Surrogate-model predictions

crystal & space group & system & functional & remark & result \\
\hline
monoclinic HfO$_{2}$ & - & Ta substituting for Hf complexed with W substituting for Hf & surrogate HSE06 & shallow levels aren't counted & (-1/-2) CTL above the VBM 5.34 eV \\
alpha-Al$_{2}$O$_{3}$ & R$\bar{3}$c, no. 167 & Nb substituting for Al complexed with Si substituting for Al & surrogate HSE06 & shallow levels aren't counted & (-2/-3) CTL above the VBM 7.79 eV \\